{"formula": "Ge3 Ru2", "sg": "Pbcn", "xc": "ML-r2SCAN meta-GGA", "max. phononic bandgap width [cm-1]": 1}
{"formula": "Ca2 La2 O5", "sg": "P1", "xc": "ML-r2SCAN meta-GGA", "max. phononic bandgap width [cm-1]": 9}
{"formula": "Pd15 Pt5 Sr1 Th3", "sg": "P4mm", "xc": "ML-r2SCAN meta-GGA", "max. phononic bandgap width [cm-1]": 1}
{"formula": "Ba1 Mg1 O7 Ra1 Si2", "sg": "P2₁", "xc": "ML-r2SCAN meta-GGA", "max. phononic bandgap width [cm-1]": 141}
{"formula": "Be1 Cs2 F4", "sg": "Pnma", "xc": "ML-r2SCAN meta-GGA", "max. phononic bandgap width [cm-1]": 244}
{"formula": "U4Pd2O", "sg": "Fd-3m", "xc": "ML-r2SCAN meta-GGA", "max. phononic bandgap width [cm-1]": 147}
{"formula": "Cd14 Mg3 Te24 Zn7", "sg": "F4̄3m", "xc": "ML-r2SCAN+rVV10", "max. phononic bandgap width [cm-1]": 61}
{"formula": "BaLaAgSe3", "sg": "Cmcm", "xc": "ML-r2SCAN+rVV10", "max. phononic bandgap width [cm-1]": 1}
{"formula": "ZrSi2-type LuGe₂", "xc": "ML-r2SCAN meta-GGA", "max. phononic bandgap width [cm-1]": 6}
{"formula": "Zn2IrS4", "sg": "P4122", "xc": "ML-r2SCAN meta-GGA", "max. phononic bandgap width [cm-1]": 22}
{"formula": "F5 Mo2 N1 O7 Pt1", "sg": "P2₁2₁2₁", "xc": "ML-r2SCAN+rVV10", "max. phononic bandgap width [cm-1]": 336}
{"formula": "Ca6Ga2RuO12", "sg": "C2/m", "xc": "ML-r2SCAN meta-GGA", "max. phononic bandgap width [cm-1]": 18}
{"formula": "Au1 Ge1 Nb1 O5", "sg": "P3̄", "xc": "ML-r2SCAN meta-GGA", "max. phononic bandgap width [cm-1]": 81}
{"formula": "Cl1 F3 Si1", "sg": "P3m1", "xc": "ML-r2SCAN+rVV10", "max. phononic bandgap width [cm-1]": 224}
{"formula": "Ge2ON2", "sg": "Cmc21", "xc": "ML-r2SCAN meta-GGA", "max. phononic bandgap width [cm-1]": 177}
{"formula": "USc6C6", "sg": "P1", "xc": "ML-r2SCAN meta-GGA", "max. phononic bandgap width [cm-1]": 24}
{"formula": "RbKUF6", "sg": "P-1", "xc": "ML-r2SCAN+U", "max. phononic bandgap width [cm-1]": 32}
{"formula": "As2 Ca2 Cd1 S1 Zn1", "sg": "R3m", "xc": "ML-r2SCAN meta-GGA", "max. phononic bandgap width [cm-1]": 0}
{"formula": "Al1 Ba3 N3", "sg": "P2₁/c", "xc": "ML-r2SCAN meta-GGA", "max. phononic bandgap width [cm-1]": 25}
{"formula": "As3 H3 O21 Sr4 Zn8", "sg": "P2₁/m", "xc": "ML-r2SCAN meta-GGA", "max. phononic bandgap width [cm-1]": 2430}
{"formula": "Ir6Ga2TaO12", "sg": "C2/m", "xc": "ML-r2SCAN meta-GGA", "max. phononic bandgap width [cm-1]": 52}
{"formula": "Ba2 La1 O6 Pu1", "sg": "P2₁/c", "xc": "ML-r2SCAN+U", "max. phononic bandgap width [cm-1]": 72}
{"formula": "O24 Sn3 Ta6 W1", "sg": "R3", "xc": "ML-r2SCAN meta-GGA", "max. phononic bandgap width [cm-1]": 115}
{"formula": "B4 O14 Ra5 Te1", "sg": "P4/mnc", "xc": "ML-r2SCAN meta-GGA", "max. phononic bandgap width [cm-1]": 213}
{"formula": "Ba1 Cl5 F5 Ru2 Sr1", "sg": "P1̄", "xc": "ML-r2SCAN meta-GGA", "max. phononic bandgap width [cm-1]": 36}
{"formula": "Al1 La3 Ni1 Se7", "sg": "P6₃", "xc": "ML-r2SCAN meta-GGA", "max. phononic bandgap width [cm-1]": 107}
{"formula": "Nb12ZnGe3O24", "sg": "P63/mcm", "xc": "ML-r2SCAN meta-GGA", "max. phononic bandgap width [cm-1]": 17}
{"formula": "O12 Sb4 Si3", "sg": "I4̄3d", "xc": "ML-r2SCAN meta-GGA", "max. phononic bandgap width [cm-1]": 222}
{"formula": "K2CdAu4S4", "sg": "Ibam", "xc": "ML-r2SCAN meta-GGA", "max. phononic bandgap width [cm-1]": 79}
{"formula": "Li3 Ni8 O19 Re3", "sg": "I4/mcm", "xc": "ML-r2SCAN meta-GGA", "max. phononic bandgap width [cm-1]": 63}
{"formula": "Ba2CoRhO6", "sg": "I4/mmm", "xc": "ML-r2SCAN+U", "max. phononic bandgap width [cm-1]": 57}
{"formula": "Ba3 Fe5 H3 O15 W1", "sg": "P2₁", "xc": "ML-r2SCAN+U", "max. phononic bandgap width [cm-1]": 2300}